Predictions of a model fitted to DFT for materials that may not exist

Formula, Theory, Remark, "Effective gate work function φ_m,eff [eV]"
AuGa/amorphous HfO2 interface, ML-r²SCAN, a learned potential made the glass; this method failed a lab check, 4.02
AuTi on amorphous SiO2, ML-r²SCAN, a learned potential made the glass; this method failed a lab check, 4.13